crystal, space group, functional, refractive index at long wavelengths
Tl2VCl5, Fmm2, ML-r2SCAN+U+rVV10 shifted to the HSE06 gap, 1.99
CsLiPaSe3, Cmcm, ML-r2SCAN+rVV10 shifted to the HSE06 gap, 2.15
Rb3ScSi2O7, P63/mmc, ML-r2SCAN shifted to the HSE06 gap, 1.67
SiIrTe, P2_1, ML-r2SCAN shifted to the HSE06 gap, 3.94
CaCuCr2O8, P-1, ML-r2SCAN shifted to the HSE06 gap, 2.16
BaSr2LaAs3, P2_13, ML-r2SCAN shifted to the HSE06 gap+SOC, 3.07
Na8Al2TeP2Au2S4, P-1, ML-r2SCAN shifted to the HSE06 gap, 2.33
C5H8ClBrO3, P2_12_12_1, ML-r2SCAN+rVV10 shifted to the HSE06 gap, 1.64
tantalum oxide phosphate, Cc, ML-r2SCAN shifted to the HSE06 gap, 1.83
C9H6O8Pb2, P6_1, ML-r2SCAN+U shifted to the HSE06 gap, 1.84
ordered KSr0.5Ca0.5F3, P4/mmm, ML-r2SCAN shifted to the HSE06 gap, 1.396
C20H30Cl2CrN8O4, P-1, ML-r2SCAN+rVV10 shifted to the HSE06 gap, 1.74